Values estimated by a neural network for materials that may not exist (not first-principles results)

Task: estimate the ML-r²SCAN result for monoclinic CaZn₂TeO₆ in C2/c.
Answer: shear modulus 43 GPa

Task: estimate the ML-r²SCAN result for amorphous Ti₀.₇₂Mg₀.₁₇Ge₀.₁₁O₀.₂₅N₁.₀₆ (remark: a learned potential made the glass).
Answer: static dielectric constant 28

Task: estimate the ML-HSE06 result for orthorhombic Ag₈Sn₃OsCl₂₄ in Pmm2.
Answer: predicted band gap 1.3 eV

Q: What does ML-HSE06 give for hexagonal Cr₇FeN₁₆ in P6̄m2?
A: The predicted band gap is 0.0 eV.

Q: What does ML-r2SCAN+rVV10 give for RaBa(O2)2 in Cmmm?
A: The bulk modulus is 76 GPa.

Task: estimate the ML-r2SCAN+U+rVV10 result for BaMgNb2O7 in Pnma.
Answer: bulk modulus 109 GPa

Q: What does ML-HSE06 give for B_Si in orthorhombic Si₂(CN₂)N₂ in Aea2 (remark: further charges may be stable)?
A: The transition level above valence band (0/-1) is 1.1 eV.

Q: What does ML-r²SCAN give for a (101̄2) slab of hexagonal TaN (tantalum nitride) in P6₃/mmc?
A: The work function is 4.0 eV.

Q: What does ML-r²SCAN give for Mn and Zr on each other's sites in Sc2MnZrS6 in P21/c (charge: 0)?
A: The energy to exchange two nearby atoms is 0.5 eV.

Task: estimate the ML-r2SCAN with HSE06 band edges result for Er on AlGaN2(0001) (remark: this method failed a lab check; 4f levels left out).
Answer: electron barrier 1.2 eV

Q: What does ML-r²SCAN give for neutral V_Sn in orthorhombic Au₈In₂Sn in Immm (at the Sn-rich extreme)?
A: The defect formation energy is 0.6 eV.

Q: What does ML-PBEsol give for cubic Cl₃Ge in Pm3̄m?
A: The resistivity at 300 K is 35 μΩ cm.